## Li2 O6 Sb1 Ta1 (space group #63)
ML-DD-RSH-CAM with spin-orbit coupling results
estimated band gap: 5.92 eV

## cubic Rb$_2$Se(111)/trigonal SiO$_2$(01$\bar{1}$1) heterostructure
ML-r2SCAN+rVV10 with HSE06 band edges results
valence offset (film less substrate): 6.41 eV

## crystalline MoScN$_2$ gate electrode on ZrO$_2$
ML-r2SCAN meta-GGA results
remark: a learned potential made the glass
unrelaxed work of separation: 2.20 J/m²

## Cu with Sb in solid solution (850 K)
ML-r2SCAN meta-GGA results
free energy of segregation to grain boundaries: -0.71 eV

## RaCaZnF$_6$ (radium calcium zinc fluoride) (space group #163)
ML-r2SCAN meta-GGA results
estimated band gap: 5.81 eV

## tetragonal NbAs(103)/orthorhombic FeSe$_2$(001) interface
ML-r2SCAN+rVV10 results
remark: this method failed a lab check
work of separation: 1.28 J/m²

## cubic Bi$_4$Si$_3$O$_{12}$(100)/rhombohedral Al$_2$O$_3$(0001) interface
ML-r2SCAN+rVV10 results
remark: this method failed a lab check
work of separation: 1.16 J/m²

## As4 S3 Se2 Sn12 Te3 (space group #12)
ML-HSE06 hybrid DFT results
estimated band gap: 0.00 eV

## Ba$_4$ZrO$_6$ (barium zirconium oxide) (space group #167), oxygen diffusion via vacancies, ion charge: -2, path: the easiest
ML-r2SCAN on a learned potential's paths results
migration barrier: 0.57 eV

## Ir (iridium) (space group #225), dilute Ge solute
ML-r2SCAN meta-GGA results
heat of solution from its element: 0.46 eV

## Sc$_2$TaNbC$_3$ (scandium tantalum niobium carbide) (space group #12), Va$_{\mathrm{C}}^{0}$, C-rich
ML-r2SCAN meta-GGA results
defect formation energy: 2.03 eV

## RhSi$_4$ (rhodium silicide) (space group #152)
ML-r2SCAN meta-GGA results
energy of formation: -0.21 eV per atom

## RhIrWO$_6$ (rhodium iridium tungsten oxide) (space group #150)
ML-HSE06 hybrid DFT results
estimated band gap: 1.94 eV

## N1 O3 V1 (01$\bar{1}$2) surface (space group #161)
ML-RPBE results
adsorption energy of H by RPBE: -0.49 eV

## B6 Be4 O12 Se1 (space group #217), Va$_{\mathrm{Se}}^{0}$, Se-rich
ML-r2SCAN meta-GGA results
defect formation energy: 5.95 eV

## InGaAs$_2$(110)/Ni$_2$In$_3$ interface
ML-r2SCAN meta-GGA results
interface energy: 0.84 J/m²